{"compound": "rhombohedral LiAgHgPdF6", "space_group": "R3", "method": "ML-r²SCAN", "K0 [GPa]": 66}
{"compound": "rhombohedral Sr8Mn3Pd4W", "space_group": "R3m", "method": "ML-r2SCAN+rVV10", "K0 [GPa]": 25.4}
{"compound": "orthorhombic SmMnN2", "space_group": "Pmmn", "method": "ML-r²SCAN", "K0 [GPa]": 179}
{"compound": "triclinic CaTl4Ag2C3O10", "space_group": "P1", "method": "ML-r2SCAN+U", "K0 [GPa]": 31.6}